Machine-learning estimates, not calculations

{"compound": "NbGa3(001) on BaPdS2(010)", "method": "ML-estimated r2SCAN+rVV10", "remark": "this method failed a lab check: work of separation", "work of separation [J m-2]": 0.94}
{"compound": "Pm-3n V3Sb(111) on P-62m CaAgP(10-10)", "method": "ML-estimated r2SCAN+rVV10", "remark": "this method failed a lab check: work of separation", "work of separation [J m-2]": 2.75}